To the reader: each result here is what a machine-learned model estimates the named functional would give, not a calculation or measurement. Some random noise has been added.

Estimated HSE06 hybrid DFT | the complex formed when one scandium atom in an interstitial position joins a vacancy decorated with three Se on adjacent substitutional sites in Si (remark: all defects neutral) | incremental interstitial binding energy | 1.28 eV
Checked the estimated HSE06 hybrid DFT trap binding energy (last interstitial only, all species neutral, positive if trapped) for the hafnium interstitial added to the vacancy-centred Si4V cluster in diamond-cubic germanium (Fd-3m) and got about 3.5 eV.
The estimated HSE06 hybrid DFT neutral-interstitial binding energy for lithium at an interstitial site held at the AsV complex in Si-I is 2.0 eV.
Estimated HSE06 hybrid DFT predicts the binding energy E_b for neutral defects (positive = bound) for interstitial Au next to interstitial vanadium in zinc-blende SiGe (F-43m, an ordered alloy) to be 1.1 eV.
The stepwise interstitial binding energy that estimated HSE06 hybrid DFT assigns to an interstitial chlorine atom attached to a single Sb2V defect in diamond cubic silicon (Fd-3m) (remark: all defects neutral) is about 3.4 eV.
What does estimated HSE06 hybrid DFT give for the binding energy (positive if they attract) (between neutral defects) of As on Si's site next to C on Ge's site in zinc-blende SiGe (F-43m, an ordered alloy)? -0.3 eV.
